Estimated by a model fitted to DFT

With ML-DFT-r2SCAN, we obtain for the selenium–vacancy pair moving on the sulfur sublattice in zinc-blende ZnS [F-43m] (charge state +2) a migration barrier of 1.75 eV.
With ML-DFT-r2SCAN, we obtain for F migration by the vacancy mechanism in GaP [F-43m] (zinc-blende, on P's site, paired with a vacancy of P, charge -1) a migration barrier of 2.64 eV.
Calculations on carbon hopping between interstitial positions in Si (charge state -2) with estimated DFT-r2SCAN yield a migration barrier of 0.66 eV.
Calculations on the arsenic–vacancy pair moving on the oxygen sublattice in bixbyite Sc2O3 [Ia-3] (charge state -1) with surrogate DFT-r2SCAN yield a migration barrier of 3.24 eV.
Calculations on tin hopping between interstitial positions in garnet Y3Al5O12 [Ia-3d] (charge state +4) with surrogate DFT-HSE06 yield a migration barrier of 1.65 eV.
With ML-estimated DFT-r2SCAN, we obtain for the silver–vacancy pair moving on the aluminum sublattice in AlAs (charge state -5) a migration barrier of 1.91 eV.
With estimated DFT-r2SCAN, we obtain for the strontium–vacancy pair moving on the calcium sublattice in fluorite-type CaF2 [Fm-3m] (charge state -2) a migration barrier of 2.14 eV.
Calculations on hydrogen hopping between interstitial positions in α-quartz GeO2 [P3121] (charge state -1) with surrogate DFT-HSE06 yield a migration barrier of 0.6 eV.
With ML-estimated DFT-HSE06, we obtain for the iron–vacancy pair moving on the tin sublattice in rutile SnO2 [P42/mnm] (charge state -5) a migration barrier of 2.03 eV.
Calculations on the iodine–vacancy pair moving on the carbon sublattice in 3C-SiC [F-43m] (charge state -1) with ML-DFT-HSE06 yield a migration barrier of 5.08 eV.
With estimated DFT-r2SCAN, we obtain for the tungsten–vacancy pair moving on the silicon sublattice in orthorhombic NiSi [Pnma] a migration barrier of 1.96 eV.
Calculations on chromium hopping between interstitial positions in diamond-cubic C [Fd-3m] (charge state +3) with ML-estimated DFT-r2SCAN yield a migration barrier of 2.45 eV.
Calculations on the gallium–vacancy pair moving on the oxygen sublattice in tetragonal ZrO2 [P42/nmc] (charge state -1) with surrogate DFT-HSE06 yield a migration barrier of 2.8 eV.
With ML-estimated DFT-r2SCAN, we obtain for Br migration by the interstitial mechanism in Cu2O [Pn-3m] (cuprite, charge +1) a migration barrier of 0.38 eV.
With ML-estimated DFT-HSE06, we obtain for Sb migration by the interstitial mechanism in BAs [F-43m] (zinc-blende, charge -1) a migration barrier of 1.68 eV.
Calculations on potassium hopping between interstitial positions in zinc-blende BN [F-43m] (charge state +1) with surrogate DFT-r2SCAN yield a migration barrier of 1.85 eV.